Approximate values from a learned model for materials that may not exist (not simulated directly)

CuPd(110)/Sr-terminated orthorhombic perovskite-structured SrHfO<sub>3</sub>(010)
functional: ML-r2SCAN+rVV10 with HSE06 band edges
Φ<sub>Bn</sub>: 3.03 eV

Cu(110)–monolayer TiS<sub>3</sub> interface
functional: ML-r2SCAN+rVV10
unrelaxed work of separation W<sub>sep</sub>: 1.51 J m⁻²

monoclinic GaTe(20-1)/cubic CaS(100) heterointerface
functional: ML-r2SCAN+rVV10 with HSE06 band edges
valence band offset of GaTe with respect to CaS: 0.48 eV

GaO<sub>3</sub>Si (space group #14), point defect v<sub>Ga</sub>, in the growth limit that most favours this defect
functional: ML-r2SCAN with HSE06 band edges
remark: further charges may be stable
defect formation energy at mid-gap: 2.89 eV